Estimated by a model fitted to DFT

compound & method & remark & work of separation [J/m²] \\
\hline
Pnnm PtGe2(101) on P-3m1 Sc2C(01-11) & ML-predicted r2SCAN+rVV10 & - & 2.73 \\
hexagonal WC(10-10) grown on tetragonal BaTiO3(110) & ML-predicted r2SCAN+rVV10 & this method failed a lab check: work of separation & 1.36 \\
Fm-3m Ir2P(110) on P42/mnm NiF2(100) & ML-predicted r2SCAN+rVV10 & this method failed a lab check: work of separation & 0.62 \\
tetragonal Sn(100) grown on hexagonal LaGa2(10-11) & ML-predicted r2SCAN+rVV10 & - & 1.57 \\
Pd(001) on HfSi2(111) (C49 structure) & ML-predicted r2SCAN+rVV10 & this method has passed no lab check, and failed one on pairs that react & 4.43 \\
R-3m Bi(01-12) on P3121 GaPO4(10-12) & ML-predicted r2SCAN+rVV10 & this method failed a lab check: work of separation & 0.77 \\
hexagonal YSi2(11-20) grown on rhombohedral NiCl2(0001) & ML-predicted r2SCAN+rVV10 & this method failed a lab check: work of separation & 0.33 \\
tetragonal SrMoO4(001) grown on tetragonal Cu2ZnGeS4(001) & ML-predicted r2SCAN+rVV10 & - & 0.59 \\